TiTaAu$_{2}$ (#123) by ML-PBEsol -> DOS(E$_{F}$) 0.96 per eV per atom
TiN(001) on B-ended ScB2(11−21) (aluminium diboride structure) by ML-r2SCAN+rVV10 (remark: this method failed a lab check) -> Young's contact angle 72 °
GdOI (#129) by ML-r2SCAN+rVV10 -> separation of the two highest valence bands in the VBM spin channel 0.001 eV
ScIrIn$_{4}$ (#63) by ML-r2SCAN -> interband ε$_{2}$ at 1.25 eV 32.1
HgAuO2 (C2/m), at 300 K by ML-r2SCAN -> lattice thermal diffusivity α$_{L}$ 2.77 mm²/s
Ba2SiSe4 (Pnma) by ML-r2SCAN+rVV10 and r2SCAN -> maximum polar LO phonon wavenumber 457 cm⁻¹
In5S5Br (Pmn21), at 300 K by ML-r2SCAN -> lattice thermal conductivity at a grain size of 100 nm 0.59 W/mK
BeRh$_{2}$O$_{4}$ (#148) by ML-r2SCAN -> ZPVE 85 meV per atom
Hf$_{4}$PtZn (#123) by ML-r2SCAN -> cohesive energy of the solid 5.97 eV/atom
YPdCu2Si (Imm2) by ML-r2SCAN -> minimum plasma frequency 4.51 eV
Zr$_{2}$AuGa$_{2}$ (#127) by ML-r2SCAN -> average sound velocity 3.30 km/s
La$_{16}$Ga$_{28}$Ni$_{22}$Pd$_{7}$Ru$_{3}$ (#25) by ML-r2SCAN -> universal anisotropy 0.32
RbSb(AsO$_{4}$)$_{2}$ (#147) by ML-r2SCAN -> ρ$_{calc}$ 4.24 g/cm3
WO(PO$_{4}$) (#19) by ML-r2SCAN and HSE06 -> maximum thickness-shear-mode (TSM) coupling coefficient k² 0.8 %
NF4AmCl3 (R3) by ML-r2SCAN + spin-orbit coupling -> r²SCAN energy gap with spin-orbit interaction 0.78 eV
Ba$_{4}$InSn$_{6}$GePd$_{8}$ (#8) by ML-r2SCAN -> energy of the lowest plasmon mode 11.2 eV
OAl14 (P42/mnm) by ML-r2SCAN -> −ε′/ε″ (633 nm) 1.88
Sc$_{6}$Co$_{5}$Ir (#65) by ML-r2SCAN -> DOS(E$_{F}$) 0.277 per eV per atom
MnSnSb (#70) by ML-r2SCAN -> spin polarization at the Fermi level -5 %
LaSnO$_{2}$(O$_{2}$) (#2) by ML-r2SCAN+U -> estimated hydrostatic deformation potential of the gap (dE_g/dlnV) -2.95 eV
Zn2Y3RhO8 (R-3m) by ML-r2SCAN+U -> F$_{vib}$(200 K) 48.9 meV per atom
NaYSi$_{2}$O (#166) by ML-r2SCAN + spin-orbit coupling -> SOC-induced valence-band spin splitting 0.00 meV
K2Zn(SeO3)2 (R-3m), at 300 K by ML-r2SCAN -> lattice thermal conductivity at a grain size of 100 nm 1.46 W/mK
YNi$_{11}$Ge (#12) by ML-r2SCAN -> reflectance at a wavelength of 550 nm 61.4 %